Approximate values: calculated results with some random noise added.

Result for vacancy-mediated vanadium diffusion on the platinum sublattice in fcc Pt (Fm3̄m, cubic) (remark: In r2SCAN the guest polarises the host, so that the supercell has 14 Bohr magnetons at the lowest form, and 4 at the saddle), approximate DFT-r2SCAN level, binding energy of the solute-vacancy pair (positive when bound): about 0.03 eV.
For Vac_Mo-mediated Zn_Mo diffusion in bcc Mo (Im3̄m, cubic), we find the approximate DFT-r2SCAN binding energy of the solute-vacancy pair (positive when bound) to be about 0.30 eV.
Result for Vac_Rh-mediated Pd_Rh diffusion in fcc Rh (Fm3̄m, cubic), approximate DFT-r2SCAN level, binding energy of the solute-vacancy pair (positive when bound): about 0.10 eV.
Turning to Vac_W-mediated Ag_W diffusion in bcc W (Im3̄m, cubic), the approximate DFT-r2SCAN binding energy of the solute-vacancy pair (positive when bound) amounts to 0.61 eV.
